Estimates for ideal, clean interfaces

Nb₃Al₂C(110) (P4₁32) on a V₂C(110) (Pbcn) substrate; ML-predicted r²SCAN+rVV10; separation work 4.9 J/m²
Sc(0001)/Ti-terminated aluminium diboride-structured TiB₂(0001); ML-predicted r²SCAN+rVV10 (remark: this method has passed no lab check, and failed one on pairs that react); ideal work of separation (W_sep) 3.4 J/m²
Pt₃Si(101̄) (C2/m) on a Mg₂GeO₄(110) (Fd3̄m) substrate; ML-predicted r²SCAN+rVV10 (remark: this method failed a lab check: work of separation); separation work 2 J/m²
Pt₃Sn(111)/fluorite-structured NiSi₂(111); ML-predicted r²SCAN+rVV10 (remark: this method has passed no lab check, and failed one on pairs that react); ideal work of separation (W_sep) 3.1 J/m²
RuAl(100) (Pm3̄m) on a PtGe(001) (Pnma) substrate; ML-predicted r²SCAN+rVV10; separation work 4.2 J/m²
HfGe₂(001) (Cmcm) on a Co(0001) (P6₃/mmc) substrate; ML-predicted r²SCAN+rVV10; separation work 3.4 J/m²
I-42d CuGaSe2(101) on I4/mmm Sr2TiO4(110); ML-predicted r²SCAN+rVV10; separation work 1.1 J/m²
Al(111)/berlinite-structured GaPO₄(011̄2); ML-predicted r²SCAN+rVV10 (remark: this method failed a lab check: a work of adhesion's change between two substrates); ideal work of separation (W_sep) 1.3 J/m²
TbZn(110) (Pm3̄m) on a NiAs(101̄1) (P6₃/mmc) substrate; ML-predicted r²SCAN+rVV10; separation work 2.9 J/m²
Pt₆Si₅(001) (P2₁/m) on a SrV₂O₆(100) (Pnma) substrate; ML-predicted r²SCAN+rVV10 (remark: this method failed a lab check: work of separation); separation work 1 J/m²
NbB(010) (Cmcm) on a CaCN₂(011̄2) (R3̄m) substrate; ML-predicted r²SCAN+rVV10 (remark: this method failed a lab check: work of separation); separation work 1.2 J/m²
LiH(100) (Fm3̄m) on a KTbS₂(0001) (R3̄m) substrate; ML-predicted r²SCAN+rVV10; separation work 0.1 J/m²
Fm-3m GdSb(100) on I4/mmm Ba2ZrS4(001); ML-predicted r²SCAN+rVV10 (remark: this method failed a lab check: work of separation); separation work 0.9 J/m²
NbB(010) (Cmcm) on a Ti₉Se₂(010) (Pbam) substrate; ML-predicted r²SCAN+rVV10; separation work 3.2 J/m²
Al(111) (Fm3̄m) on a LaPd₃(111) (Pm3̄m) substrate; ML-predicted r²SCAN+rVV10; separation work 2.5 J/m²
FeNi(001) (P4/mmm) on a Nb₂C(100) (Pnma) substrate; ML-predicted r²SCAN+rVV10; separation work 3.6 J/m²
Fm-3m RbH(100) on P4/nmm PrOI(001); ML-predicted r²SCAN+rVV10; separation work 0.2 J/m²
TiB₂(0001) (P6/mmm) on an Al(100) (Fm3̄m) substrate; ML-predicted r²SCAN+rVV10; separation work 4.2 J/m²
Os(0001) (P6₃/mmc) on a La₁₀Si₈O₃(101̄0) (P6/mmm) substrate; ML-predicted r²SCAN+rVV10; separation work 3.5 J/m²
Pnma Ir2Si(001) on I-42d CuAlS2(101); ML-predicted r²SCAN+rVV10 (remark: this method failed a lab check: work of separation); separation work 1.6 J/m²
Al(111)/rhombohedral perovskite-structured LaAlO₃(101̄4); ML-predicted r²SCAN+rVV10 (remark: this method failed a lab check: a work of adhesion's change between two substrates); ideal work of separation (W_sep) 1.2 J/m²
KErS₂(101̄4) (R3̄m) on a Te₂O₅(001) (P2₁) substrate; ML-predicted r²SCAN+rVV10; separation work 0.6 J/m²
Na(100) (Im3̄m) on a SrS(100) (Fm3̄m) substrate; ML-predicted r²SCAN+rVV10 (remark: this method failed a lab check: work of separation); separation work 0.4 J/m²
BaO₂(001) (I4/mmm) on a SnTe(110) (Fm3̄m) substrate; ML-predicted r²SCAN+rVV10; separation work 0.4 J/m²
PdCu₃(110) (Pm3̄m) on a TiB₂(0001) (P6/mmm) substrate; ML-predicted r²SCAN+rVV10; separation work 4.8 J/m²
CaAg(001) (Cmcm) on a Co₂Si(100) (Pnma) substrate; ML-predicted r²SCAN+rVV10; separation work 2.6 J/m²
R-3m Pt2Te3(0001) on Fd-3m YRh2(111); ML-predicted r²SCAN+rVV10; separation work 2 J/m²
P6/mmm SrPd5(10-10) on P4/mmm MnPt(001); ML-predicted r²SCAN+rVV10; separation work 4 J/m²
P63/mmc PtSb(10-10) on Pm-3m ScPd3(110); ML-predicted r²SCAN+rVV10; separation work 3.1 J/m²
RbTbSe₂(101̄4) (R3̄m) on a Sr₄P₂O(101) (I4/mmm) substrate; ML-predicted r²SCAN+rVV10; separation work 0.8 J/m²
Pnma Cr3C2(100) on Fm-3m Ca(110); ML-predicted r²SCAN+rVV10; separation work 2.2 J/m²
Cr₂O₃(101̄1) (R3̄c) on a SrHfO₃(001) (Pnma) substrate; ML-predicted r²SCAN+rVV10; separation work 1.9 J/m²